MgIn4Bi3 [P-1], (100) surface | ML-r2SCAN+rVV10 | surface energy σ: 0.45 J/m²
Ag3CrO4Cl [P4/nmm], (001) surface | ML-r2SCAN | surface energy σ: 0.27 J/m²
LiCr2S4 (211) [Fd-3m, cubic] | ML-r2SCAN | surface energy σ: 0.68 J/m²
RbAg2(CO3)2 (101) [P-1, triclinic] | ML-PBEsol | surface energy σ: 0.19 J/m²